Estimates for ideal, clean interfaces

When Al (100) (Fm-3m) on a TiO (001) (C2/m) substrate is calculated with ML-predicted r²SCAN+rVV10, the ideal work of separation is 1.82 J/m^2. When TaRu (101) (P4/mmm) on an InGaAs2 (112) (P-4m2) [zincblende (110)] substrate is calculated with ML-predicted r²SCAN+rVV10 (remark: this method failed a lab check: work of separation), the ideal work of separation is 2.26 J/m^2. When CoGa3 (111) (P4_2/mnm) on a Cd (0001) (P6_3/mmc) substrate is calculated with ML-predicted r²SCAN+rVV10, the ideal work of separation is 1.37 J/m^2. When P63/mmc Ti2AlN(0001) on Pm-3m HoHg(100) is calculated with ML-predicted r²SCAN+rVV10, the ideal work of separation is 3.26 J/m^2. We ran ML-predicted r²SCAN+rVV10 on TiH2 (112) (I4/mmm) on a ScNiBi (110) (F-43m) substrate (remark: this method failed a lab check: work of separation) and found that its ideal work of separation is 2.18 J/m^2. When V8N (100) (P4_2/mnm) on a LaLuO3 (001) (Pnma) substrate is calculated with ML-predicted r²SCAN+rVV10 (remark: this method failed a lab check: work of separation), the ideal work of separation is 2.6 J/m^2. We ran ML-predicted r²SCAN+rVV10 on C2/m BaBiO3(111) on F-43m AlSb(110) and found that its ideal work of separation is 2.35 J/m^2. We ran ML-predicted r²SCAN+rVV10 on P63/mmc Hf(10-11) on C2/m Hf2Te(001) and found that its ideal work of separation is 2.34 J/m^2. When Ca (111) (Fm-3m) on a TiRe (110) (Pm-3m) substrate is calculated with ML-predicted r²SCAN+rVV10, the ideal work of separation is 2.41 J/m^2. We ran ML-predicted r²SCAN+rVV10 on Fm-3m TiN(100) on Fm-3m Au(111) and found that its ideal work of separation is 1.56 J/m^2. When RuAl2 (111) (Fddd) on a BaMg2Sb2 (10-11) (P-3m1) substrate is calculated with ML-predicted r²SCAN+rVV10, the ideal work of separation is 1.44 J/m^2. We ran ML-predicted r²SCAN+rVV10 on Sb (0001) (R-3m) on a Co2MnSn (111) (Fm-3m) substrate and found that its ideal work of separation is 2.25 J/m^2. When ZrGe (010) (Pnma) on a ZrB12 (110) (Fm-3m) substrate is calculated with ML-predicted r²SCAN+rVV10, the ideal work of separation is 3.3 J/m^2. We ran ML-predicted r²SCAN+rVV10 on Al(111) on LaGaO3(010) (orthorhombic perovskite structure) (remark: this method failed a lab check: a work of adhesion's change between two substrates) and found that its ideal work of separation is 2.33 J/m^2. We ran ML-predicted r²SCAN+rVV10 on MoSi2 (001) (I4/mmm) on a SrSi6N8 (100) (Imm2) substrate (remark: this method failed a lab check: work of separation) and found that its ideal work of separation is 2.17 J/m^2. When MnSb (10-11) (P6_3/mmc) on a NbB (111) (Cmcm) substrate is calculated with ML-predicted r²SCAN+rVV10, the ideal work of separation is 2.84 J/m^2.